Estimated by a model fitted to DFT

compound  space group  system  theory  remark  result
rock salt TiC  -  carbon-vacancy-assisted migration of carbon-site zinc  ML-r2SCAN  -  migration barrier 4.5 eV
rutile GeO2  -  nearest-neighbor Be(Ge)–Be(Ge) pair  ML-estimated HSE06  shallow levels aren't counted  (3-/4-) charge transition level above the VBM 2.62 eV
InGaZnO4  P2/m  N on O's site next to Sc on In's site, an ordered alloy  surrogate HSE06  -  pair binding energy for (N(O)–Sc(In))⁰ from N(O)⁰ + Sc(In)⁰ (positive means attraction) -0.13 eV
zinc blende InP  F-43m  nearest-neighbor V(P)–As(In) pair  ML-predicted HSE06  -  pair binding energy for neutral defects (positive means attraction) 1.36 eV